All values below are estimates from a machine-learned model of what the named method would give, not calculations or measurements. Some random noise has been added.

The surrogate r2SCAN functional places the minimum segregation energy (interface minus semiconductor interior, at the most favourable site) for one molybdenum atom in an interstitial position located at the Si (110)/Ta₃Sn boundary (remark: an idealized interface) at -3.2 eV.
Density functional theory with surrogate HSE06 puts the complex binding energy for neutral defects (energy cost of separating the pair) for a missing oxygen atom complexed with a substitutional tantalum impurity at the hafnium site in HfSiO4 (I41/amd) at 0.3 eV.
In the case of the Y–S complex (Y_{Ti}–S_{O}) in tetragonal O₃SrTi (I4/mcm, #140), the E_bind (neutral defects, energy released on pairing) from surrogate HSE06 is 0.1 eV.
For the relaxed work of adhesion of Tl (0001) deposited over hydrogen at 1.50 monolayer coverage on delafossite-type PtCoO₂ (11-20) (remark: this method has passed no lab check, and failed one on pairs that react), surrogate r²SCAN+rVV10 yields 0.9 J/m².
In surrogate HSE06, the binding energy of the complex (neutral defects, energy cost of separating the pair) associated with Be on Al's site next to interstitial O in theta-Al2O3 (C2/m) is 0.96 eV.
For Ge on Si's site next to Pd on Si's site in diamond cubic Si (Fd-3m), the surrogate HSE06 pairing energy (neutral defects, positive means attraction) is 0.4 eV.
For one gold atom in an interstitial position at the buried interface of Sr-covered Ge (111) (remark: an idealized interface), surrogate r2SCAN gives the segregation energy (energy change on moving the dopant from inside the semiconductor to its most stable interface site) as -3.2 eV.
Note on a layer of Ag (001) on a substrate of Ti-terminated 211 MAX-type Ti₂SC (0001) with 8.8 atoms of hydrogen per square nanometre sandwiched between them (remark: this method has passed no lab check, and failed one on pairs that react): relaxed separation energy per unit area with surrogate r²SCAN+rVV10 is 1.8 J/m².
Evaluating the binding energy of the complex for neutral defects (energy cost of separating the pair) for the Cl_O–W_i center in tetragonal SnO with surrogate HSE06 gives -0.6 eV.
The total binding energy for the vacancy-centred Sn2N2V cluster in Ge (remark: all defects neutral), according to surrogate HSE06, is 4.7 eV.
Entry for Au (001) on rock salt-type NaF (001) with 14.4 atoms/nm² of hydrogen between them (remark: this method failed a lab check: a work of adhesion's change between two substrates): surrogate r²SCAN+rVV10 work of adhesion (energy per area to part the interface into relaxed surfaces, leaving the impurity where the energy is lower) = 0.3 J/m².
For the work of separation of a film of Bi (0001) on Al-terminated 211 MAX-type V₂AlC (0001) with 8.7e14 atoms/cm² of chlorine at the interface (remark: not checked against measurements), surrogate r2SCAN yields 0.09 J/m².
Based on surrogate r2SCAN, the work of separation after relaxation for the Al (001)/Ti-terminated aluminium diboride-type TiB₂ (0001) boundary decorated with 10.5 atoms of chlorine per square nanometre (remark: not checked against measurements) is estimated at 0.2 J/m².
